{"compound": "zinc diphosphate", "space_group": "P6_3mc, no. 186", "system": "(10-10) face, from the bulk band edges", "method": "ML-r2SCAN", "VBM depth below vacuum [eV]": 8.0}
{"compound": "FeBi2Se4", "space_group": "C2/c", "system": "(001) surface, from the bulk band edges", "method": "ML-r2SCAN", "VBM depth below vacuum [eV]": 4.9}
{"compound": "LuScTa2O8", "space_group": "P2", "system": "(010) surface, from the bulk band edges", "method": "ML-HSE06", "VBM depth below vacuum [eV]": 8.8}
{"compound": "C3H12K2N6O7S", "space_group": "C2/c, no. 15", "system": "(11-1) face, from the bulk band edges", "method": "ML-r2SCAN+rVV10", "VBM depth below vacuum [eV]": 6.1}
{"compound": "C18H14ClNO4", "space_group": "P-1, no. 2", "system": "(011) face, from the bulk band edges", "method": "ML-HSE06", "VBM depth below vacuum [eV]": 6.1}
{"compound": "Li8Sb2PdO10", "space_group": "C2/m, no. 12", "system": "(31-1) face, from the bulk band edges", "method": "ML-r2SCAN", "VBM depth below vacuum [eV]": 5.0}
{"compound": "LiPrF6", "space_group": "R-3", "system": "(01-12) surface, from the bulk band edges", "method": "ML-HSE06", "remark": "4f levels left out", "VBM depth below vacuum [eV]": 11.1}
{"compound": "SrY6HfN8 (strontium yttrium hafnium nitride)", "space_group": "Fm-3m, no. 225", "system": "(331) face, from the bulk band edges", "method": "ML-HSE06", "VBM depth below vacuum [eV]": 3.2}
{"compound": "Rb2BeH4 (rubidium beryllium hydride)", "space_group": "Pnma, no. 62", "system": "(001) face, from the bulk band edges", "method": "ML-HSE06", "VBM depth below vacuum [eV]": 5.1}
{"compound": "Cs2MgCl4 (cesium magnesium chloride)", "space_group": "Fm-3m, no. 225", "system": "(311) face, from the bulk band edges", "method": "ML-HSE06", "VBM depth below vacuum [eV]": 7.4}
{"compound": "NaSrGe9BSe15", "space_group": "Pnma", "system": "(010) surface, from the bulk band edges", "method": "ML-HSE06", "VBM depth below vacuum [eV]": 5.4}
{"compound": "SrMgZnF6", "space_group": "P-31c", "system": "(0001) surface, from the bulk band edges", "method": "ML-HSE06", "VBM depth below vacuum [eV]": 8.3}